Sc₂Ba₂Te₅ (Immm, #71)
functional: ML-DFT-r2SCAN
density: 5.07 g/cm³

Ir₄Zn₃Si₄ (Immm, #71)
functional: ML-DFT-r2SCAN
states at Fermi level with spin-orbit coupling: 0.255 per eV per atom